# Properties predicted by machine learning

## KPrS2 in Cc
ML-DFT-HSE06 results
reflectivity below the band gap: 0.129

## Ca1 Se4 Tl2 U1 in P2/m, no. 10
ML-r2SCAN and r2SCAN+rVV10 results
reflectivity below the band gap: 0.216

## H8 Mg16 O40 Ta1 V7 in P21, no. 4
ML-DFT-HSE06 results
reflectivity below the band gap: 0.075

## Al1 F6 Na1 Rb2 in Fm-3m, no. 225
ML-DFT-r2SCAN results
reflectivity below the band gap: 0.0310